Estimates, from a fitted model

HCl0.8F0.2 exhibits an ML-estimated elastic constant C44 of 2.54 GPa.
Hf3Fe2C4 exhibits an ML-estimated elastic constant C44 of 106 GPa.